Crystal	Symmetry	Theory	Remark	Result
LaCu₂/AlGaN₂(0001) Schottky contact	-	ML-r2SCAN with HSE06 band edges	this method failed a lab check	electron barrier height 1.07 eV
Er₂TiO₂(103) surface	I4/mmm	ML-r²SCAN	-	WF 2.95 eV
trigonal Rb₂PtC₂(112̄0)/cubic CaO(100)	-	ML-r2SCAN+rVV10	this method failed a lab check	ideal work of separation 0.44 J m-2
Pm-3m NdHg(111) on P42/mnm V8N(100)	-	ML-r2SCAN+rVV10	this method failed a lab check	ideal work of separation 2.88 J m-2
Na₃Sc₈Zr₃Te₁₆	R3m	ML-GGA-PBEsol	-	B_0 43.6 GPa
interface between Mn₃Ag and a-Al₂O₃	-	ML-r²SCAN	a learned potential made the glass	work of separation with slabs frozen at the interface geometry 0.76 J m-2
ZnS0.375Te0.625/In0.5Ga0.5As0.3125P0.6875 on AlAs0.25Sb0.75(001)	-	ML-HSE06+SOC	this method failed a lab check	conduction band offset (second layer relative to the first layer) -0.58 eV
glassy B-Si-O-N (cation ratio B:Si = 60:40, N/(N+O) = 0.7)	-	ML-r2SCAN with HSE06's shift	a learned potential made the glass; this method failed a lab check	predicted Tauc-plot optical bandgap 4.47 eV